Rough figures, taken from calculations and perturbed at random

C (carbon) [Fd-3m], C_{i}-P_{C} / approximate HSE06 hybrid DFT (remark: P_C–C_i(0) is lower with its parts further apart) / complex binding energy for neutral pair from neutral constituents (energy released on pairing) 4.24 eV
cuprite (cuprous oxide), H_{i}-V_{O} / approximate HSE06 hybrid DFT / complex binding energy for neutral pair from neutral constituents (energy released on pairing) 0.84 eV